Values estimated by a neural network for materials that may not exist:

With ML-r2SCAN meta-GGA, we obtain for Mn₃FeNi₄Sn₄ (space group I4/mmm) an absorptive part of the interband relative permittivity at 0.75 eV of 26.5. With ML-r2SCAN meta-GGA, we obtain for Ba2ZrAl (space group P-1) a reflectivity at 450 nm of 49.1 %. Calculations on a P_B center in GaBP₂ (space group R3m) (optimal growth conditions for forming the defect) with ML-r2SCAN with HSE06 band edges (remark: further charges may be stable) yield a ΔE_f(q = +2) with the Fermi energy at the VBM of 0.62 eV. With ML-r2SCAN meta-GGA, we obtain for LiCaAlCu8Ni5 (space group P4/mmm) an imaginary part of the dielectric function at 633 nm of 17.7. With ML-r2SCAN meta-GGA, we obtain for La₃Ag₂Zn (space group P4/mmm) a density of states at the Fermi energy of 0.81 per eV per atom. With ML-r2SCAN meta-GGA, we obtain for HgF₂ (space group Pbca) a gravimetric heat capacity at constant volume (298 K) of 0.288 kJ/(kg K). With ML-HSE06 hybrid DFT, we obtain for RbLiBeF4 (space group P63) an estimated E_gap with SO coupling of 8.97 eV. Calculations on Fe(110) on SrHfO3(001) (orthorhombic perovskite structure) with ML-r2SCAN+rVV10 (remark: this method failed a lab check) yield a metal–substrate work of adhesion W_a (not exceeding 2σ_metal) of 1.81 J/m².